Crystal & Space group & Theory & Result \\
\hline
Ca5ZnO6 & P21/m & ML-DFT (r2SCAN) & electronic permittivity by r2SCAN 3.74 \\
Sr3Y2Zr3B4O18 & P1, No. 1 & ML-DFT (r2SCAN) & electronic permittivity by r2SCAN 3.63 \\
Li2P4O11 & C2/m, No. 12 & ML-DFT (r2SCAN) & electronic permittivity by r2SCAN 2.42 \\
CsK3Ba8O10 & P-3m1, No. 164 & ML-DFT (r2SCAN) & electronic permittivity 3.64 \\
CePuH2Br4 & P-6m2, No. 187 & ML-hybrid DFT (HSE06) & electronic permittivity 3.95 \\
Mg2TmSbO6 & C2/c, No. 15 & ML-r2SCANh & electronic permittivity 3.24 \\
C4H5NO2S2 & P212121 & ML-hybrid DFT (HSE06) & electronic permittivity 2.95 \\
CaSi(AlO3)2 & R-3, No. 148 & ML-DFT (r2SCAN) & electronic permittivity 2.97 \\
CsB3O5 & P212121 & ML-DFT (r2SCAN) & electronic permittivity 2.42 \\
barium metatantalate (BaTa2O6) & P63/mcm, No. 193 & ML-DFT (r2SCAN) & electronic permittivity 3.62 \\
Sr4V2Hg6Sb3O17F5 & Pmn21, No. 31 & ML-DFT (r2SCAN) & electronic permittivity 4.22 \\
YSbTeSeS & P21/c & ML-r2SCAN and r2SCAN+rVV10 & electronic permittivity 11.6 \\